Properties predicted by machine learning for real and hypothetical materials (not simulated directly):

formula & theory & unrelaxed W$_{sep}$ [J/m²] \\
\hline
monolayer Bi2Te3 on Bi(01-12) & ML-r²SCAN+rVV10 & 0.35 \\
single-layer antimonene supported on Pt$_{3}$Sn (111) & ML-r²SCAN+rVV10 & 1.66 \\
single-layer SnSe supported on CoSi$_{2}$ (110) & ML-r²SCAN+rVV10 & 1.60 \\
single-layer antimonene supported on Ru (0001) & ML-r²SCAN+rVV10 & 1.94 \\